Estimates for ideal, clean interfaces

hexagonal TaSi2(10-10)/tetragonal MnF2(100); ML-estimated r2SCAN+rVV10 (remark: this method failed a lab check: work of separation); work of separation 1.54 J/m²
cubic PdCu3(110)/monoclinic HfS3(001); ML-estimated r2SCAN+rVV10 (remark: this method failed a lab check: work of separation); work of separation 1.41 J/m²
tetragonal Nb3B2(100)/CuAu-I-type MnPt(001); ML-estimated r2SCAN+rVV10; work of separation 4.59 J/m²
P63/mmc WS2(0001) on P4/nmm ThOS(001); ML-estimated r2SCAN+rVV10; work of separation 0.31 J/m²